Compound, Symmetry, Case, Functional, Remark, Result
Co (0001)/MnP-type IrSi (010) interface, -, -, ML-r2SCAN+rVV10, this method failed a lab check, work of separation W_sep 4.10 J/m^2
CuAgZn6, P4/mmm, -, ML-r2SCAN meta-GGA, -, plasma frequency 8.79 eV
Gd3Al5O12, P-3m1, -, ML-r2SCANh, -, high-frequency dielectric constant ε∞ 3.47
CsBa4In2CuTe2Se7, P-1, "neutral Ba vacancy, Ba-rich", ML-r2SCAN+rVV10, -, E_form 6.53 eV